At the ML-HSE06 with spin–orbit coupling level, an InGaAs (In fraction 0.4375)/MgS0.625Se0.125Te0.25 heterostructure on InP(001) (remark: this method failed a lab check) shows a valence band lineup (In0.4375Ga0.5625As measured from MgS0.625Se0.125Te0.25) of 1.23 eV.
At the ML-r²SCAN level, Pt-doped Ti at 550 K shows a grain-boundary segregation free energy ΔG_seg of -0.43 eV.